CaFe2Sb2(VO4)6(0001) slab (No. 148)
functional: ML-r2SCAN+U
valence band maximum below the vacuum level: 7.9 eV

Mn2Ga2O7(100) slab (No. 227)
functional: ML-r²SCAN
valence band maximum below the vacuum level: 6.6 eV

FeNi2Se2SO6(101) slab (No. 9)
functional: ML-r²SCAN
valence band maximum below the vacuum level: 4.7 eV

CsCoMn2O6 (Imm2), (010) surface
functional: ML-r2SCAN+U
valence band maximum below the vacuum level: 3.3 eV

Nd4Te3Se4 (C2/m), (131) surface
functional: ML-r²SCAN
remark: 4f levels left out
valence band maximum below the vacuum level: 5.2 eV

ZnGaReO3N(001) slab (No. 115)
functional: ML-r²SCAN
valence band maximum below the vacuum level: 4.4 eV

As3SbSe6(0001) slab (No. 166)
functional: ML-r2SCAN+rVV10
valence band maximum below the vacuum level: 5.4 eV

LaY3Zr2Ta2N10 (Pm), (010) surface
functional: ML-PBEsol
valence band maximum below the vacuum level: 3.6 eV

YCrNbO7 (R3m), (21-31) surface
functional: ML-r2SCAN+rVV10
valence band maximum below the vacuum level: 7.6 eV

KP2HS6(111) slab (No. 15)
functional: ML-r2SCAN+rVV10
valence band maximum below the vacuum level: 5.8 eV

Fr2I5Cl (P-31m), (0001) surface
functional: ML-r2SCAN+rVV10
valence band maximum below the vacuum level: 5.7 eV

CsNaU2W2O12(111) slab (No. 25)
functional: ML-r2SCAN+rVV10
valence band maximum below the vacuum level: 4.3 eV

potassium hexafluoroarsenate(10-14) slab (No. 148)
functional: ML-r²SCAN
valence band maximum below the vacuum level: 10.0 eV

Y2AlRhO6 (P21/c), (001) surface
functional: ML-r²SCAN
valence band maximum below the vacuum level: 4.3 eV

LiPaUO6(100) slab (No. 60)
functional: ML-r²SCAN
valence band maximum below the vacuum level: 6.7 eV

AgZnAlO3(101) slab (No. 20)
functional: ML-r2SCAN+rVV10
valence band maximum below the vacuum level: 5.9 eV